# Values estimated by a neural network (not simulated directly)

Formula & Theory & Remark & Work of separation with slabs frozen at the interface geometry [J m-2] \\
\hline
Ti3Nb on top of a-Al2O3 & ML-DFT-r2SCAN & a learned potential made the glass & 3.92 \\
largely disordered Ca3Ir on top of a-HfSiO4, with 7 interfacial O atoms per nm² & ML-DFT-r2SCAN & a learned potential made the glass & 2.38 \\
largely disordered Au3Ca on top of a-ZrO2 & ML-DFT-r2SCAN & a learned potential made the glass & 2.05 \\
La3Mo on amorphous HfSiO4 & ML-DFT-r2SCAN & a learned potential made the glass & 2.55 \\
crystalline VN on amorphous ZrO2 with 2 O/nm² between them & ML-DFT-r2SCAN & a learned potential made the glass & 3.14 \\
largely disordered Pb3Mo on amorphous Al2O3 with 7 O/nm² between them & ML-DFT-r2SCAN & a learned potential made the glass & 2.09 \\
crystalline Nb3WC4 on top of a-ZrO2 & ML-DFT-r2SCAN & a learned potential made the glass & 1.68 \\
Y3Ir on top of a-HfO2, with 2 interfacial O atoms per nm² & ML-DFT-r2SCAN & a learned potential made the glass & 3.65 \\
Tl3Y on top of a-Al2O3 & ML-DFT-r2SCAN & a learned potential made the glass & 1.10 \\
crystalline MoScN2 on top of a-Al2O3 & ML-DFT-r2SCAN & a learned potential made the glass & 1.46 \\
Ti3Nb on amorphous ZrO2 with 4.5 O/nm² between them & ML-DFT-r2SCAN & a learned potential made the glass & 4.03 \\
Pd3Ta on amorphous HfO2 & ML-DFT-r2SCAN & a learned potential made the glass & 1.64 \\
FePd on amorphous Al2O3 & ML-DFT-r2SCAN & a learned potential made the glass & 1.14 \\
largely disordered Pt3La on amorphous HfO2 & ML-DFT-r2SCAN & a learned potential made the glass & 2.94 \\
crystalline MoTiN2 on top of a-HfO2 & ML-DFT-r2SCAN & a learned potential made the glass & 1.99 \\
crystalline V3MoC4 on top of a-ZrO2 & ML-DFT-r2SCAN & a learned potential made the glass & 1.32 \\